ML-DFT-r2SCAN gives Sb4CuZnAl2 (R-3m, no. 166) a Ranganathan–Ostoja-Starzewski anisotropy index of 1.95. ML-r2SCAN+rVV10 with HSE06 band edges gives P6_3/mmc scandium oxysulfide (0001) on Imma zinc orthostannate (101) [spinel (111)] a conduction band offset (Sc2O2S relative to Zn2SnO4) of 1.12 eV. ML-DFT-r2SCAN gives BeSe2O5 (P-1, no. 2) a maximum phonon wavenumber of 1016 cm^-1. ML-DFT-r2SCAN predicts that La2ScVPt8 (C2/m, no. 12) has a lowest bulk plasmon energy of 11.9 eV. ML-DFT-r2SCAN predicts that Al3TaNb4 (Immm, no. 71) has an estimated Eg (with SOC) of 0.00 eV. ML-r2SCAN+U gives FeGaO3 (Pna2_1, no. 33) a lattice vibrational free energy at 600 K of -33 meV atom⁻¹. ML-DFT-r2SCAN gives Sn6SbAs2 (P4/nmm) a 450 nm reflectance of 80.7 %. ML-DFT-r2SCAN predicts that Ti2FeIn2 (I4/mmm) has a largest local moment of 1.96 Bohr magnetons. ML-DFT-r2SCAN gives a neutral Sr vacancy in Sr6SnO8 (Fm-3m) (Sr-rich) a change in total magnetic moment of 2.08 Bohr magnetons. ML-DFT-r2SCAN gives ScGa2Co2Si3Ge6 (C2, no. 5) an abs(P(EF)) of 3.2 %. ML-r2SCAN+rVV10 gives Ba3Ca2Sb4Zn2 (P-3m1, no. 164) a R_min at the reflectivity dip of 36.5 %. ML-r2SCAN with HSE06 band edges predicts that a La-on-Sr substitution (LaSr) in Sr2CaBN3 (P4/mmm, no. 123) (defect formation energy minimized over growth conditions) (remark: further charges may be stable) has a defect formation energy at the valence band maximum (q = +1) of -1.01 eV. ML-DFT-HSE06 predicts that NaCeSeS (R3m) has an estimated smallest valence-to-conduction band separation at the same k-point of 2.91 eV. ML-DFT-r2SCAN predicts that K3BrI2 (Immm, no. 71) has an electronic band gap at the r2SCAN level without SOC of 4.69 eV. ML-r2SCAN+U predicts that TlCrV2O7 (P21/c) has a total magnetic moment per atom of 0.001 Bohr magnetons per atom. ML-DFT-r2SCAN gives Pd72CuSi23 (P1, no. 1) a D(EF) with spin-orbit interaction of 0.291 per eV per atom.